Surrogate-model predictions

Crystal	Theory	Work of separation [J/m²]
PtF4(010) with a NaScO2(0001) overlayer	estimated r²SCAN+rVV10	1.53
YVO4(100) with a SrF2(111) overlayer	estimated r²SCAN+rVV10	0.88
Cu2CdGeTe4(110) with a zinc-blende BN(110) overlayer	estimated r²SCAN+rVV10	0.43
SnO2(101) with a HfS3(001) overlayer	estimated r²SCAN+rVV10	0.31
ZrRu(100) with a RhSi(110) overlayer	estimated r²SCAN+rVV10	4.47
cubic CuI(110) with a tetragonal GeO2(100) overlayer	estimated r²SCAN+rVV10	0.41
Os(0001) with a MnIr(101) overlayer	estimated r²SCAN+rVV10	5.54
La2BiO2(101) with a Bi3Se4(0001) overlayer	estimated r²SCAN+rVV10	1.36
P4mm BaTiO3(110) on P21/c Ba3As14(010)	estimated r²SCAN+rVV10	0.7
Sc2C(0001) with a SmRh(111) overlayer	estimated r²SCAN+rVV10	2.76
SrPd2(110) with an YB2(11-20) overlayer	estimated r²SCAN+rVV10	2.72
Pd2Ge(11-21) with a Ti(10-10) overlayer	estimated r²SCAN+rVV10	4.11